ML-DFT (r2SCAN) gives Ba2ScGaO5 (space group Imma, orthorhombic) a hole Frohlich coupling of 3.8. ML-DFT (r2SCAN) predicts that Y4NiGa (space group I422) has a resistivity times mean free path of 24.0 ×10⁻¹⁶ Ω m². ML-DFT (r2SCAN) predicts that TmRhGa4 (space group Pbam, orthorhombic) has a Debye temperature of 322 K. ML-DFT (r2SCAN) predicts that Rb20Lu4Bi6O25 (space group Pnna) (at 300 K) has an isochoric heat capacity of 1.64 MJ/(m³ K).